amorphous Ge17Ga23Si18Se42
functional: an ML model of a learned potential
density (d): 4.3 g cm⁻³

InMnO3 (P6_3/mmc)
functional: ML-r²SCAN+U and PBEsol+U
static dielectric constant ε0: 19

ReLiNaF6 (P-31c)
functional: ML-r²SCAN
high-frequency relative permittivity: 2.2

V3CsO8 (P2_1/m), at 300 K
functional: ML-r²SCAN
lattice thermal conductivity κ_pure of isotopically pure material: 1.6 W/(m·K)

Nb5Pd5Cu2Au8 (P2/c), (001) surface
functional: ML-r²SCAN
surface energy σ: 1.2 J/m²

Rb3GePSe7 (P-1), chlorine atom occupying a selenium lattice site
functional: ML-HSE
remark: further charges may be stable
ε(+1/0) − Ev: 1.2 eV

NbAu3Te4 (P3m1)
functional: ML-HSE
estimated band-gap energy: 0.7 eV

In0.1875Ga0.8125As/Al0.8125Ga0.1875As on GaAs(110)
functional: ML-HSE06 + spin-orbit coupling
remark: this method failed a lab check
valence band offset of In0.1875Ga0.8125As with respect to Al0.8125Ga0.1875As: 0.6 eV

CuMgCa4 (F-43m)
functional: ML-r²SCAN
remark: without LO-TO splitting
highest phonon wavenumber at q = 0 (without LO–TO splitting): 225 cm^-1

CrCa7Sr8O16 (P-1), interstitial calcium (Ca_i) diffusion, ion charge: 1, path: the easiest
functional: ML-r²SCAN on a learned potential's paths
activation energy for migration: 1.0 eV

Sb2Ge(102) (Pnma)
functional: ML-r²SCAN
surface energy σ: 0.4 J/m²

Rh2Sc3P3 (Cmcm)
functional: ML-r²SCAN
plasma frequency ωp: 2.7 eV

ordered In2Sn0.25Ge0.75S (Imm2), erbium atom occupying an indium lattice site
functional: ML-HSE
remark: further charges may be stable; 4f levels left out
ε(+1/0) − Ev: 0.2 eV

amorphous Sb23Se52Te25
functional: ML-r²SCAN with HSE06's shift
remark: a learned potential made the glass; this method failed a lab check
estimated Tauc gap energy ET: 0.9 eV

N2InB2 (Cmmm)
functional: ML-r²SCAN
elastic shear modulus: 45 GPa

HfSi2 on Ge(110)
functional: ML-r²SCAN with HSE06 band edges
remark: this method failed a lab check
n-type Schottky barrier: 0.5 eV